These calculated values have been blurred a little, so none is exact

Task: estimate the approximate HSE06 result for one Cl atom in place of a host O atom as a nearest neighbour of a vacancy left by a missing Zr atom in monoclinic ZrO2 (P21/c) (remark: Cl_O–v_Zr can rearrange into a lower defect; v_Zr can rearrange into a lower defect).
Answer: binding energy of the -3 complex 3.27 eV